A fitted model's guesses for materials that may not exist (not simulated directly).

Crystal & Symmetry & System & Theory & Remark & Result \\
\hline
CaNb2N3 & Immm & - & ML-DFT-r2SCAN & - & elastic constant C33 404 GPa \\
HfZrAu & Fmmm & - & ML-DFT-r2SCAN & - & reflectance at 650 nm 59.1 % \\
SrIrBi & Pnma & - & ML-r²SCAN+rVV10 & - & Im ε_inter at ħω = 5 eV 7.43 \\
ZrPo3O8 & Ia-3 & - & ML-HSEsol & - & estimated smallest valence-to-conduction band separation at the same k-point 4.23 eV \\
Ca3SiNi3Te3Pd3 & Cmcm & - & ML-DFT-r2SCAN & - & A^U 0.36 \\
KTlF4 & P31 & - & ML-DFT-r2SCAN & - & density of states effective mass of holes 22.0 m_e \\
Ni3Pd & Pmm2 & - & ML-DFT-r2SCAN & - & spin polarization P at the Fermi energy -80 % \\
Mg4Ir & Imm2 & - & ML-DFT-r2SCAN & - & Im ε_inter at ħω = 1.5 eV 18.3 \\
Mg3Nb2NiRu2O13 & Cmc21 & at 300 kelvin & ML-DFT-r2SCAN & - & median group speed of heat-conducting phonon modes 3.59 km s⁻¹ \\
TiPt2Zn2 & C2/m & - & ML-DFT-r2SCAN & - & E_form (SOC) -0.67 eV atom⁻¹ \\
Ba3Ge2Si2 & C2/m & - & ML-DFT-r2SCAN & - & cohesive energy per atom 3.91 eV atom⁻¹ \\
Ba2AcInSe4 & P2/m & (001) surface, from the bulk band edges & ML-r²SCAN+rVV10 & - & E_vac − E_CBM 2.10 eV \\
Hf2Mg2Cu2AuZn & P-4m2 & - & ML-DFT-r2SCAN & - & reflectance at 450 nm 39.9 % \\
PbCl2-type CaF2 & - & Hg dopant on a F site, at the defect's most favorable μ limit & ML-r²SCAN with HSE06 band edges & further charges may be stable & ΔE_f(q = +2) with the Fermi energy at the VBM -4.43 eV \\
Sr4V2O9 & P-3c1 & - & ML-r²SCAN shifted to the HSE06 gap & - & ordinary refractive index at 589 nm 2.17 \\
Hg3AsSe4Cl & P63mc & - & ML-r²SCAN+rVV10 & - & n-type DOS effective mass 0.43 m_e \\